Machine-learning estimates, not calculations

| Compound | Method | Remark | Work of separation per unit area [J/m²] |
|---|---|---|---|
| Ra(100) covered by TaC(100) | ML-r2SCAN+rVV10 | - | 1.06 |
| Mo3Te4(01-12) covered by FeCo(110) | ML-r2SCAN+rVV10 | - | 1.49 |
| Cu2SiS3(010) covered by CaZn2P2(10-11) | ML-r2SCAN+rVV10 | - | 0.58 |
| AlP(110) covered by Gd2BiO2(101) | ML-r2SCAN+rVV10 | this method failed a lab check: work of separation | 1.12 |